Estimated by a model fitted to DFT

## monoclinic ZrO2 (space group P21/c), Ca on Zr's site next to In on Zr's site
ML-predicted HSE06 results
binding energy of the complex for E_F at midgap (energy released on pairing): -0.27 eV

## alpha-alumina, complex formed by a Na-for-Al substitution and a Hf-for-Al substitution
estimated HSE06 results
binding energy of the complex for Hf_Al× + Na_Al′′ → (Hf_Al-Na_Al)′′ (energy released on pairing): 0.36 eV

## 2H-molybdenum disulfide, complex formed by a N-for-S substitution and a Ga-for-Mo substitution
ML-predicted HSE06 results
binding energy of the complex for Ga_Mo′ + N_S× → (Ga_Mo-N_S)′ (energy released on pairing): 0.21 eV

## baddeleyite-type hafnium oxide, complex formed by a Na interstitial and an In-for-Hf substitution
estimated HSE06 results
binding energy of the complex for In_Hf× + Naᵢ• → (In_Hf-Naᵢ)• (energy released on pairing): 0.27 eV

## zinc-blende GaP (space group F-43m), Cl on P's site next to N on P's site
estimated HSE06 results
binding energy of the complex for neutral defects (energy released on pairing): 0.36 eV

## rutile TiO2 (space group P42/mnm), Ge on Ti's site next to Lu on Ti's site
surrogate HSE06 results
binding energy of the complex for Ge_Ti× + Lu_Ti• → (Ge_Ti-Lu_Ti)• (energy released on pairing): 0.17 eV

## AlN (aluminum nitride), complex formed by a N monovacancy and a Ba-for-Al substitution
estimated HSE06 results
binding energy of the complex for Ba_Al′ + V_N′ → (Ba_Al-V_N)′′ (energy released on pairing): 1.71 eV

## Si (silicon), complex formed by Pd at a substitutional site and Cl at a substitutional site
ML-predicted HSE06 results
binding energy of the complex for neutral defects (energy released on pairing): 2.06 eV

## GaAs (gallium arsenide), complex formed by a Be interstitial and a Te-for-As substitution
surrogate HSE06 results
binding energy of the complex for E_F at the VBM (energy released on pairing): -0.81 eV

## rhombohedral lanthanum aluminate, complex formed by a Ga-for-Al substitution and an As-for-La substitution
ML-estimated HSE06 results
binding energy of the complex for As_La′′′′ + Ga_Al× → (As_La-Ga_Al)′′′′ (energy released on pairing): 0.09 eV

## h-boron nitride, complex formed by an In-for-B substitution and a F-for-N substitution
surrogate HSE06 results
binding energy of the complex for neutral defects (energy released on pairing): 3.34 eV

## hexagonal lanthanum oxide (space group P3̄m1, no. 164), complex formed by a F-for-O substitution and a Cl-for-O substitution
surrogate HSE06 results
binding energy of the complex for Cl_O× + F_O′ → (Cl_O-F_O)′ (energy released on pairing): 0.35 eV

## wurtzite GaN (space group P63mc), Nb on Ga's site next to Zn on Ga's site
ML-HSE06 results
binding energy of the complex for Nb_Ga•• + Zn_Ga′ → (Nb_Ga-Zn_Ga)• (energy released on pairing): 1.1 eV

## MgO (space group Fm-3m), Ga on Mg's site next to Sn on Mg's site
surrogate HSE06 results
binding energy of the complex for E_F at midgap (energy released on pairing): -0.73 eV

## β-Si3N4 (space group P63/m), Li on Si's site next to P on N's site
ML-predicted HSE06 results
binding energy of the complex for Li_Si× + P_N• → (Li_Si-P_N)• (energy released on pairing): 5.25 eV

## zinc-blende Si₀.₅Ge₀.₅, complex formed by a P-for-Si substitution and Ge on the Si site, an ordered alloy
ML-estimated HSE06 results
binding energy of the complex for neutral defects (energy released on pairing): 0.01 eV

## ZnSe (zinc selenide), complex formed by a Te-for-Se substitution and a B-for-Zn substitution
ML-estimated HSE06 results
binding energy of the complex for B_Zn• + Te_Se× → (B_Zn-Te_Se)• (energy released on pairing): 0.35 eV

## CdTe (cadmium telluride), complex formed by a Nb-for-Cd substitution and a Na-for-Cd substitution
surrogate HSE06 results
binding energy of the complex for Na_Cd′ + Nb_Cd• → (Na_Cd-Nb_Cd)× (energy released on pairing): 0.32 eV

## quartz (silica) (space group P3₂21, no. 154), complex formed by a Na-for-Si substitution and an Al-for-Si substitution
ML-HSE06 results
binding energy of the complex for Al_Si× + Na_Si•• → (Al_Si-Na_Si)•• (energy released on pairing): 1.86 eV

## Ge (germanium), complex formed by a Li interstitial and S at a substitutional site
ML-estimated HSE06 results
binding energy of the complex for neutral defects (energy released on pairing): 0.61 eV

## bixbyite indium oxide (space group Ia3̄, no. 206), complex formed by a Ni interstitial and a S-for-O substitution
surrogate HSE06 results
binding energy of the complex for S_O× + Niᵢ• → (S_O-Niᵢ)• (energy released on pairing): 0.2 eV

## HfZrO4 (space group Pc), Fe on Hf's site next to interstitial K, an ordered alloy
estimated HSE06 results
binding energy of the complex for Fe_Hf′ + Kᵢ• → (Fe_Hf-Kᵢ)× (energy released on pairing): 0.62 eV

## cuprite (cuprous oxide), complex formed by a Sn-for-Cu substitution and a Sb-for-Cu substitution
estimated HSE06 results
binding energy of the complex for Sb_Cu•• + Sn_Cu• → (Sb_Cu-Sn_Cu)••• (energy released on pairing): -0.91 eV

## cubic Y2O3 (space group Ia-3), Si on Y's site next to Te on O's site
ML-predicted HSE06 results
binding energy of the complex for Si_Y′ + Te_O× → (Si_Y-Te_O)′ (energy released on pairing): 1.71 eV